Machine-learning estimates, not calculations

Within estimated HSE06, the complex formed by a Ni interstitial defect and Al incorporated on the B sublattice in hexagonal BN is found to have an E_b (positive means attraction) for (Al_B-Ni_i)^{1+} from Al_B^{0} + Ni_i^{1+} of 0.65 eV.
Within ML-predicted HSE06, Mg on Ge's site next to vanadium (V, which isn't a vacancy) on Ge's site in diamond-cubic Ge (space group Fd-3m) is found to have an E_b (positive means attraction) for (Mg_Ge-vanadium_Ge)^{1-} from Mg_Ge^{2-} + vanadium_Ge^{1+} of 0.95 eV.
The complex formed by P incorporated on the Si sublattice and Bi incorporated on the Ge sublattice in zinc-blende Si0.5Ge0.5 (an ordered alloy) was studied in ML-predicted HSE06, where its E_b (positive means attraction) for (Bi_Ge-P_Si)^{2+} from Bi_Ge^{1+} + P_Si^{1+} equals -0.4 eV.
Within surrogate HSE06, the complex formed by Zr incorporated on the Ga sublattice and Sr incorporated on the Ga sublattice in wurtzite GaN is found to have an E_b (positive means attraction) for neutral pair from neutral constituents of 3.1 eV.
The complex formed by a Na interstitial defect and Cl incorporated on the C sublattice in 3C-SiC was studied in ML-estimated HSE06, where its E_b (positive means attraction) for neutral pair from neutral constituents equals 0.36 eV.
Within estimated HSE06, a vacancy of Sb next to interstitial Na in zinc-blende GaSb (space group F-43m) is found to have an E_b (positive means attraction) for Fermi level in the middle of the gap of 0.78 eV.
Within ML-HSE06, the complex formed by Sn incorporated on the In sublattice and Ca incorporated on the In sublattice in CuAu-type In0.5Ga0.5As (an ordered alloy) is found to have an E_b (positive means attraction) for (Ca_In-Sn_In)^{0} from Ca_In^{1-} + Sn_In^{1+} of 0.25 eV.
Within ML-predicted HSE06, the complex formed by Si incorporated on the O sublattice and La incorporated on the Sn sublattice in alpha-SnO (space group P4/nmm) is found to have an E_b (positive means attraction) for (La_Sn-Si_O)^{3+} from La_Sn^{1-} + Si_O^{4+} of 1.69 eV.
The complex formed by a Mn interstitial defect and Si incorporated on the Ga sublattice in zinc-blende GaAs was studied in ML-estimated HSE06, where its E_b (positive means attraction) for (Si_Ga-Mn_i)^{1+} from Si_Ga^{1+} + Mn_i^{0} equals 0.12 eV.
The complex formed by a H interstitial defect and a substitutional vanadium impurity in diamond cubic Si (space group Fd-3m) was studied in ML-HSE06, where its E_b (positive means attraction) for (vanadium_Si-H_i)^{0} from vanadium_Si^{0} + H_i^{0} equals 1.46 eV.
Within ML-HSE06, the complex formed by C incorporated on the In sublattice and Al incorporated on the In sublattice in bixbyite In2O3 is found to have an E_b (positive means attraction) for (Al_In-C_In)^{2+} from Al_In^{0} + C_In^{2+} of 0.67 eV.
Within ML-HSE06, the complex formed by a F interstitial defect and Si incorporated on the Ga sublattice in zinc-blende GaP (space group F-43m) is found to have an E_b (positive means attraction) for Fermi level at the valence band maximum of -0.19 eV.
Within surrogate HSE06, P on Al's site next to Zr on Al's site in α-Al2O3 (space group R-3c) is found to have an E_b (positive means attraction) for (P_Al-Zr_Al)^{3-} from P_Al^{2-} + Zr_Al^{1-} of 2.45 eV.
The complex formed by a H interstitial defect and P incorporated on the Si sublattice in quartz (SiO2) (space group P3221) was studied in surrogate HSE06, where its E_b (positive means attraction) for (P_Si-H_i)^{0} from P_Si^{1+} + H_i^{1-} equals 2.45 eV.
Cl on S's site next to interstitial Mn in zinc-blende ZnS (space group F-43m) was studied in ML-HSE06, where its E_b (positive means attraction) for neutral pair from neutral constituents equals 0.93 eV.
The complex formed by a H interstitial defect and a Fe interstitial defect in zinc-blende InP was studied in ML-estimated HSE06, where its E_b (positive means attraction) for (Fe_i-H_i)^{0} from Fe_i^{0} + H_i^{1+} + e⁻ equals 0.7 eV.
Within ML-estimated HSE06, Ta on Zn's site next to Ti on Zn's site in wurtzite ZnO (space group P63mc) is found to have an E_b (positive means attraction) for neutral pair from neutral constituents of -0.33 eV.
Within ML-estimated HSE06, the complex formed by a Co interstitial defect and B incorporated on the Y sublattice in cubic Y2O3 is found to have an E_b (positive means attraction) for neutral pair from neutral constituents of 1.13 eV.
Within surrogate HSE06, the complex formed by O incorporated on the N sublattice and Ca incorporated on the Si sublattice in β-Si3N4 is found to have an E_b (positive means attraction) for (Ca_Si-O_N)^{0} from Ca_Si^{1-} + O_N^{1+} of 2.2 eV.
Within ML-HSE06, Mg on Al's site next to interstitial N in wurtzite AlN (space group P63mc) is found to have an E_b (positive means attraction) for Fermi level at the conduction band minimum of -1.18 eV.
Ca on Zr's site next to interstitial Cu in HfZrO4 (space group Pc) (an ordered alloy) was studied in ML-estimated HSE06, where its E_b (positive means attraction) for (Ca_Zr-Cu_i)^{0} from Ca_Zr^{2-} + Cu_i^{2+} equals 0.99 eV.
Within ML-estimated HSE06, the complex formed by La incorporated on the Sc sublattice and Al incorporated on the Sc sublattice in cubic Sc2O3 (space group Ia-3) is found to have an E_b (positive means attraction) for Fermi level at the conduction band minimum of 0.31 eV.
Within ML-predicted HSE06, the complex formed by Sc incorporated on the Ce sublattice and In incorporated on the Ce sublattice in ceria (CeO2) is found to have an E_b (positive means attraction) for neutral pair from neutral constituents of 0.94 eV.
Within estimated HSE06, the complex formed by Cu incorporated on the Mo sublattice and Ba incorporated on the Mo sublattice in molybdenite (MoS2) (space group P63/mmc) is found to have an E_b (positive means attraction) for (Ba_Mo-Cu_Mo)^{3-} from Ba_Mo^{2-} + Cu_Mo^{1-} of 0.54 eV.
Within ML-predicted HSE06, the complex formed by a N interstitial defect and a F interstitial defect in rutile (TiO2) is found to have an E_b (positive means attraction) for (F_i-N_i)^{1-} from F_i^{1-} + N_i^{0} of 0.22 eV.
Within surrogate HSE06, the complex formed by a F interstitial defect and an O-site vacancy in monoclinic ZrO2 is found to have an E_b (positive means attraction) for (V_O-F_i)^{1+} from V_O^{2+} + F_i^{1-} of 1.62 eV.
The complex formed by a Cu interstitial defect and Lu incorporated on the Sn sublattice in rutile SnO2 (space group P42/mnm) was studied in surrogate HSE06, where its E_b (positive means attraction) for Fermi level in the middle of the gap equals 1.28 eV.
I on O's site next to Mo on Hf's site in HfO2 (space group Pca21) was studied in ML-predicted HSE06, where its E_b (positive means attraction) for (I_O-Mo_Hf)^{2-} from I_O^{1-} + Mo_Hf^{1-} equals 1.66 eV.
Within ML-HSE06, the complex formed by a Mn interstitial defect and a Ga self-interstitial in β-Ga2O3 is found to have an E_b (positive means attraction) for Fermi level at the host's own trapped hole's level of -2.54 eV.
The complex formed by an O interstitial defect and Ti incorporated on the W sublattice in tungstenite (WS2) (space group P63/mmc) was studied in ML-predicted HSE06, where its E_b (positive means attraction) for (Ti_W-O_i)^{2-} from Ti_W^{2-} + O_i^{0} equals 0.3 eV.
The complex formed by Zr incorporated on the Ge sublattice and B incorporated on the Ge sublattice in alpha-quartz GeO2 (space group P3121) was studied in ML-HSE06, where its E_b (positive means attraction) for (B_Ge-Zr_Ge)^{0} from B_Ge^{0} + Zr_Ge^{0} equals 0.51 eV.
Within ML-HSE06, the complex formed by Zn incorporated on the Mg sublattice and Na incorporated on the Mg sublattice in MgO (space group Fm-3m) is found to have an E_b (positive means attraction) for (Na_Mg-Zn_Mg)^{0} from Na_Mg^{1-} + Zn_Mg^{1+} of 0.57 eV.